However they are worded, all statements below give machine-learned estimates of the named method's results, not calculations or measurements. Some random noise has been added.

With exchange and correlation described by ML-HSE06, the pair binding energy for substitutional Sc on the Ge site in the first coordination shell of a vacancy on the Ge sublattice in SiGe, ordered as zinc blende (the real alloy is random) (remark: all defects neutral) is 2.95 eV.
Note on the first-neighbour pair formed by N at an interstitial site and one C atom in an interstitial position in germanium: defect-pair binding energy (all species neutral, positive for attraction) with ML-HSE06 is 2.27 eV.
ML-HSE06 interstitial-to-cluster binding energy for the dopant-decorated vacancy AsV in Ge (Fd-3m) with an interstitial Ta atom attached (remark: all defects neutral): 3.32 eV.
The trapping energy (energy released when the neutral cluster binds one more neutral interstitial) obtained with ML-HSE06 for an extra Au atom between lattice sites added to a vacancy decorated with three Al on adjacent substitutional sites in silicon is 4.4 eV.
With ML-HSE06, the binding energy (cost of moving the two defects far apart, all species neutral) for a single Zn atom replacing Si immediately neighbouring Fe at an interstitial site in SiGe, ordered as zinc blende (the real alloy is random) is 1.7 eV.
The ML-HSE06 data give the interstitial trapping energy for Si (Fd-3m) containing F at an interstitial site attached to the Be4V complex (remark: all defects neutral) as about 3.3 eV.
According to ML-HSE06, the binding energy (neutral pair relative to its separate neutral parts, positive if bound) for substitutional In on the Ge site and one S atom in place of a host Ge atom in adjacent positions in the SiGe (F-43m) lattice equals about 1.3 eV.
Density functional theory with ML-HSE06 puts the neutral-pair binding energy (positive when the pair is more stable than its separate neutral parts) for the 1NN complex of Au at a site normally held by Ge with substitutional Re on the Ge site in germanium at -0.1 eV.
For the vanadium interstitial attached to a vacancy with two S on neighbouring lattice sites in germanium, we find the ML-HSE06 capture energy (drop in energy on adding one neutral interstitial to the neutral cluster) to be 2.9 eV.
For Se on the Si sublattice as a nearest neighbour of one vanadium atom in an interstitial position in silicon, we find the ML-HSE06 defect-pair binding energy (all species neutral, positive for attraction) to be 0.94 eV.
For a single Al interstitial added to a vacancy whose nearest neighbours include three P in Ge (Fd-3m) (remark: all defects neutral), we find the ML-HSE06 stepwise interstitial binding energy to be 4.76 eV.
For Ge with one Re atom in place of a host Ge atom sitting right next to Si on a host lattice site, we find the ML-HSE06 binding energy (energy released when two neutral defects form a neutral pair) to be 0.49 eV.
With ML-HSE06, the pair binding energy (neutral charge states, negative if unbound) for a single H atom replacing Si and Sr at a site normally held by Si in adjacent positions in the Si lattice is 3.29 eV.
According to ML-HSE06, the defect binding energy (pair and separate parts all uncharged, positive means bound) for a pair of adjacent defects in SiGe comprising Ga substituting for Si and the Ca-on-Ge substitution equals about 0.5 eV.
Property: binding energy; system: the Ru interstitial paired with one F atom in place of a host Si atom at nearest-neighbour distance in Si (Fd-3m) (remark: all defects neutral); ML-HSE06 value: about 3.0 eV.
What does ML-HSE06 give for the neutral-pair binding energy (positive when the pair is more stable than its separate neutral parts) of a complex of Ba occupying one Ge site and an interstitial Na atom at nearest-neighbour separation in SiGe, ordered as zinc blende (the real alloy is random)? 1.84 eV.
Within ML-HSE06, the pair binding energy (energy of the isolated neutral defects minus that of the neutral pair) for the nearest-neighbour pair of a single Sc atom replacing Si and one Ru atom in place of a host Si atom in SiGe comes to 0.5 eV.
